formula & space group & system & theory & remark & result \\
\hline
orthorhombic Ti21TlVS2O47 & Pccm, orthorhombic & - & ML-r2SCAN+U & - & effective mass of electrons 5.9 m_0 \\
trigonal Y2O2S & P-3m1, trigonal & Ge on the Y site (Ge_Y) & ML-HSE06 & further charges may be stable & ε(+/0) − E_v 2.34 eV \\